These calculated values have been blurred a little, so none is exact

Within approximate HSE06, a nearest-neighbor pair of Ti substituting for Ga and N replacing an O atom in β-Ga2O3 is found to have a ε(+2/+1) above the valence band maximum of 1.78 eV.
Within approximate r2SCAN, the interstitial F atom in the -1 charge state in BeO (P63mc) (wurtzite) is found to have a migration energy (within the (0 0 1) plane) of 0.25 eV.
The +1 state of substitutional F on the O sublattice diffusing with a O vacancy in ZrSiO4 (zircon-type) was studied in approximate HSE06 (remark: At the highest saddle the closed shell isn't the lowest electronic state), where its migration barrier (in all three dimensions) equals 4.62 eV.
The +1 state of As on Si moving with a neighbouring V_Si in 3C-SiC was studied in approximate r2SCAN (remark: In r2SCAN the search met a form with two or more host atoms on other elements' sites, 2.7 eV under the path's top; The program warned of excitonic_instability at the lowest form or on the highest hop, so an electronic state may not be the lowest; At the highest saddle the closed shell isn't the lowest electronic state; If the spin changes on the way, to 2 unpaired electrons, the barrier in r2SCAN could be as low as 5.59 eV; If the spin changes on the way, to 2 unpaired electrons, the barrier in HSE06 could be as low as 6.25 eV), where its migration energy (in all three dimensions) equals 5.89 eV.
The La_Hf substitutional defect and a single W atom replacing Hf side by side in monoclinic HfO2 (P21/c) was studied in approximate HSE06, where its binding energy (positive if they attract) (La_Hf(-1) + W_Hf(-1) → La_Hf–W_Hf(-2)) equals 0.67 eV.
Al in place of one Ga atom next to Sn in place of one Ga atom in crystalline InGaZnO4, with Ga and Zn ordered in rows was studied in approximate HSE06, where its binding energy of the complex formed via Al_Ga(0) + Sn_Ga(+1) → Al_Ga–Sn_Ga(+1) equals 0.04 eV.
S on the O site paired with a O vacancy carrying total charge +2 in Al2O3 (θ-phase) was studied in approximate r2SCAN, where its diffusion barrier (along [0 1 0]) equals 1.99 eV.
Within approximate HSE06, C on N's site next to Zn on Al's site in wurtzite AlN is found to have a binding energy with the Fermi level at mid-gap of -0.19 eV.
Within approximate HSE06, the 1NN complex of substitutional Ti on the Hf site with N at a site normally held by O in hafnon (HfSiO4) is found to have a CBM-referenced depth of ε(-1/-2) of 2.37 eV.
Within approximate HSE06, the La_Ca-F_i complex in cubic CaF2 (remark: the host may rearrange around La_Ca–F_i(-1)) is found to have a ε(0/-1) referenced to the valence band edge of 8.86 eV.
Within approximate HSE06, a complex of Al at a Ga site and a C atom occupying a Ga site in wurtzite GaN is found to have a +2/+1 level, VBM-referenced of 0.46 eV.
Within approximate r2SCAN, interstitial In atoms in the +3 charge state in HfZrO4 (Pc) (ordered ferroelectric) (remark: r2SCAN's barrier changed by +0.40 eV from the smaller supercell to the larger, so it may not be converged in the cell's size) is found to have an energy barrier for diffusion (excluding formation) (along [1 0 0]) of 2.43 eV.
Within approximate r2SCAN, interstitial arsenic diffusion in MoS2 (P63/mmc) (bulk 2H, charge 0, unpaired electrons: 1) (remark: r2SCAN's barrier changed by -0.16 eV from the smaller supercell to the larger, so it may not be converged in the cell's size; By r2SCAN's final energies the form with 3 unpaired electrons is 0.04 eV lower, but its own barrier failed a test) is found to have a migration barrier (within the (0 0 1) plane) of 0.39 eV.
N replacing a Se atom next to a Re_W substitution in bulk 2H-WSe2 was studied in approximate HSE06 (remark: at or just beyond a band edge in HSE06), where its location of ε(0/-1) above the valence band edge equals 1.51 eV.
Ge substituting for Si with the Si monovacancy as its nearest neighbour in α-quartz SiO2 was studied in approximate HSE06 (remark: a lower state of Ge_Si–v_Si(+1) may be missing; Ge_Si–v_Si can rearrange into a lower defect), where its binding energy (positive if they attract) (Ge_Si(0) + v_Si(0) + h⁺ → Ge_Si–v_Si(+1)) equals 1.96 eV.
Within approximate HSE06, substitutional As on the Ga sublattice next to a V_Ga vacancy in zinc-blende GaAs (remark: As_Ga–v_Ga can rearrange into a lower defect; v_Ga can rearrange into a lower defect) is found to have a binding energy evaluated at mid-gap of 1.85 eV.
Migration of interstitial chromium in ZnTe (F-43m) (zinc-blende, charge 0, unpaired electrons: 4) was studied in approximate HSE06 (remark: The search reached its limit of time before it had tried every likely hop, so a lower path is likelier than usual; In r2SCAN, at the highest saddle, a mostly filled level lies 0.15 eV above the host's conduction edge, so with that method's gap the defect may not hold this charge there; The lowest form's or the saddle's largest moves, in the smaller cell and then in HSE06, add up to over 0.8 Å, so HSE06's value is less sure), where its energy barrier for diffusion (excluding formation) (in all three dimensions) equals 1.05 eV.
Within approximate HSE06, the Au_Si-Mn_i complex in diamond cubic Si is found to have a complex binding energy with E_F at mid-gap of 1.14 eV.
Within approximate HSE06, a H_i interstitial beside the oxygen vacancy in cubic Y2O3 (remark: the atom fills the vacancy) is found to have a binding energy with pair and constituents neutral of 3.3 eV.
Within approximate HSE06, phosphorus on the silicon site next to a missing nitrogen atom in beta-Si3N4 (P63/m) (remark: P_Si–v_N can rearrange into a lower defect) is found to have an equilibrium binding energy at the valence band's top of -1.53 eV.
Within approximate HSE06, a C atom occupying a S site paired with C on the S site in 2H-WS2 is found to have a binding energy for all-neutral constituents of 1.01 eV.
The Ti vacancy and F on the O sublattice side by side in antiferrodistortive SrTiO3 was studied in approximate HSE06 (remark: sensitive to the host's soft mode; the perfect host can distort, which the reference lacks; F_O–v_Ti can rearrange into a lower defect; v_Ti can rearrange into a lower defect), where its binding energy (positive if they attract) (F_O(+1) + v_Ti(-4) → F_O–v_Ti(-3)) equals 0.28 eV.
The H interstitial as a nearest neighbour of Si substituting for Zr in monoclinic ZrO2 was studied in approximate HSE06, where its binding energy (positive if they attract) (between neutral defects) equals 0.92 eV.
A complex of Al on the B site and substitutional Be on the B sublattice in h-BN (P63/mmc) was studied in approximate HSE06, where its position of the +1/0 level above the VBM equals -0.35 eV.